Output of a DFT surrogate (not first-principles results)

formula, space group, method, estimated smallest valence-to-conduction band separation at the same k-point [eV]
sodium nickel fluoride (Na4NiF6), R-3c, ML-HSE06 hybrid DFT, 6.61